Estimates, from a fitted model

For each compound: ML-estimated bulk modulus [GPa]; ML-estimated thermal conductivity [W/(m K)]; ML-estimated melting point [K]; ML-estimated heat of formation [eV/atom]; ML-estimated shear modulus μ [gigapascals]
YNi4Br (F-43m): 114 10.7 1500 -0.55 46.0
Tb₀.₇Ce₀.₃ScO₃: 175 2.67 2400 -3.93 85
O₆SeW: 39.0 3.98 860 -1.40 32.7
Cs5Mg3Cu2Br15: 16.3 0.65 810 -1.64 7.6
Mg3As2O8 (P21/c): 81 4.69 1600 -2.38 45.4
Ce₉P₁₂Pt₂₆ (P6̄m2): 145 4.55 1600 -1.07 52
Er3MoSe3SI7: 19.5 0.67 980 -1.25 10.6
As₂Be: 71 22.0 1300 -0.25 49.1
ErSi₂: 97 27.8 1700 -0.56 41.6
BaCs₂O₂: 27.7 0.98 1100 -1.88 10.6
Cr₀.₈₇Ir₀.₁₃O₂: 240 9.5 1700 -1.92 97
Hf3Ni2N: 188 12.2 2000 -0.95 84
GaH₁₀CN₃ (I4₁/amd): 14.0 2.45 420 -0.25 7.7
Al₂Si₀.₉₃₅O₃.₆₈F₂.₃₂H₀.₄₀₈: 136 7.3 1400 -3.40 94
AuLi₂Y: 48.5 33.4 1000 -0.45 16.8
PrCdNi4: 123 22.3 1400 -0.30 48.6
Sr3Ir2S7: 69 2.06 1500 -1.37 29.9
Sm₁.₆Bi₀.₄Ir₂O₇: 192 2.72 1800 -2.05 67
Sr₀.₉₁La₀.₀₉FeO₃: 149 4.74 1700 -2.34 79
SrAl₀.₅In₁.₅Ge₂: 55 2.26 1000 -0.39 31.3
Ta₃.₉Ge₀.₁: 203 27.2 2900 -0.06 71
Fe₂HoO₁₆Ta₅: 187 2.24 1900 -2.93 82
Cs3InAs2 (P21/c): 15.2 0.61 910 -0.57 6.9
Zn₀.₇₈₈₈Sr₀.₁₉₇₂Te₀.₇₅₅Sb₀.₂₅₉: 42.5 0.91 1300 -0.66 20.8